# Approximate values from a learned model for real and hypothetical materials (not calculations)

Within ML-r²SCAN+rVV10 with HSE06 band edges, a scandium trialuminide (110)/MgSe2(110) Schottky contact (remark: this method failed a lab check) is found to have an n-type barrier height of 1.1 eV.